Rough figures, taken from calculations and perturbed at random.

System: Al in place of Ga or In at the interface of In0.5Ga0.5P on GaAs(001) (1.56×10¹⁴ per cm²); functional: approximate DFT (r2SCAN); impurity transfer energy from bulk GaAs to bulk In₀.₅Ga₀.₅P: about -0.2 eV.
Method: approximate DFT (r2SCAN); property: partition energy ΔE_part (in Ge relative to in Si); structure: the H interstitial at the interface between Ge and the Si(001) substrate (1.69×10¹⁴ per cm²); value: 0.15 eV.
This section concerns tin sitting on aluminum or gallium sites where the Al₀.₂₅Ga₀.₇₅N layer meets the underlying GaN(0001) (2.85×10¹⁴ per cm²), whose impurity transfer energy from bulk GaN to bulk Al₀.₂₅Ga₀.₇₅N in approximate hybrid DFT (HSE06) is about 0.0 eV.
Here the impurity transfer energy from bulk GaAs to bulk In₀.₂₅Ga₀.₇₅As for the Te-on-As substitutional defect at the interface of In₀.₂₅Ga₀.₇₅As on (001)-oriented GaAs (1.56×10¹⁴ per cm²) is given by approximate hybrid DFT (HSE06) as about -0.06 eV.
For the Te-on-As substitutional defect at the interface of Al₀.₅Ga₀.₅As on (001)-oriented GaAs (1.56×10¹⁴ per cm²), the impurity transfer energy from bulk GaAs to bulk Al₀.₅Ga₀.₅As at the approximate DFT (r2SCAN) level of theory is about -0.04 eV.
If approximate DFT (r2SCAN) is used for Cu as an interstitial at the interface of Si on Si0.75Ge0.25(001) (1.66×10¹⁴ per cm²) (remark: the alloy is an ordered stand-in), the resulting energy to move the impurity from the Si₀.₇₅Ge₀.₂₅ interior to the silicon interior is -0.08 eV.
Approximate hybrid DFT (HSE06) predicts the impurity transfer energy from bulk GaAs to bulk Al₀.₅Ga₀.₅As for the P-on-As substitutional defect at the interface of Al₀.₅Ga₀.₅As on (001)-oriented GaAs (1.56×10¹⁴ per cm²) to be -0.1 eV.
